Surrogate-model predictions

An extra, interstitial K atom beside a Fe interstitial in wurtzite GaN was studied in ML-HSE06 (remark: shallow levels aren't counted), where its transition level for +2/+1 relative to the VBM equals 2.17 eV.

Within surrogate HSE06, C substituting for O in the first coordination shell of the F interstitial in β-Ga2O3 [C2/m] (remark: shallow levels aren't counted) is found to have a transition level above valence band (+4/+3) of 1.01 eV.

A complex of an interstitial K atom and the N-on-C substitution at nearest-neighbour separation in 4H-SiC was studied in ML-predicted HSE06 (remark: shallow levels aren't counted), where its transition level above valence band (+2/0) equals 2.68 eV.

Within surrogate HSE06, O on the As site beside Ni on the Al site in zinc-blende AlAs [F-43m] is found to have a binding energy with pair and constituents neutral of 1.8 eV.

Within ML-predicted HSE06, the Si_Al-Fe_i complex in rhombohedral LaAlO3 is found to have a pair binding energy at total charge +5 of -0.42 eV.

A germanium atom occupying a gallium site paired with substitutional yttrium on the indium sublattice in CuAu-I ordered InGaAs2 [P-4m2] (an ordered alloy) was studied in estimated HSE06, where its fixed-charge binding energy (q = +1) equals -0.01 eV.

Within surrogate HSE06, a complex of P replacing an O atom and Ti in place of one Mg atom in rock-salt MgO (remark: shallow levels aren't counted) is found to have a transition level above valence band (+2/+1) of 1.34 eV.

Diffusion of interstitial vanadium in rhombohedral LiTaO₃ (neutral) was studied in surrogate HSE, where its migration barrier equals 1.66 eV.

Ta interstitial carrying total charge +1 in CaF2 [Fm-3m] (fluorite-type) was studied in estimated HSE06, where its activation energy for migration equals 1.96 eV.

Palladium migration by the interstitial mechanism in ZrO2 [P42/nmc] (tetragonal, charge +2) was studied in ML-r2SCAN, where its hopping barrier for long-range diffusion equals 2.22 eV.

Within surrogate HSE06, the Mo_Hf-S_O complex in hafnon, HfSiO4 is found to have an equilibrium binding energy at mid-gap of 0.71 eV.

Within ML-predicted HSE06, a complex of Ni substituting for Hf and a Zr_Hf substitution in ferroelectric orthorhombic HfO2 is found to have a stabilization energy of the pair in Ni_Hf(-2) + Zr_Hf(0) → Ni_Hf–Zr_Hf(-2) of 0.06 eV.

Within surrogate HSE06, the nearest-neighbour configuration of the H_i defect and Nb occupying one Al site in α-Al2O3 (remark: shallow levels aren't counted) is found to have a -1/-2 level relative to the VBM of 7.65 eV.

Sb on the Ge sublattice next to interstitial C in diamond-cubic Ge was studied in ML-predicted HSE06 (remark: shallow levels aren't counted), where its (+1/0) level measured from the valence band maximum equals 0.43 eV.

Within estimated HSE06, C on In's site next to Mo on In's site in bixbyite In2O3 is found to have a pair binding energy at total charge +1 of 0.74 eV.

Within ML-predicted HSE06, the Al-on-Zn substitution immediately neighbouring substitutional Ge on the Zn site in cubic ZnSe is found to have an energy gain upon Al_Zn(+1) + Ge_Zn(+2) → Al_Zn–Ge_Zn(+3) of -0.62 eV.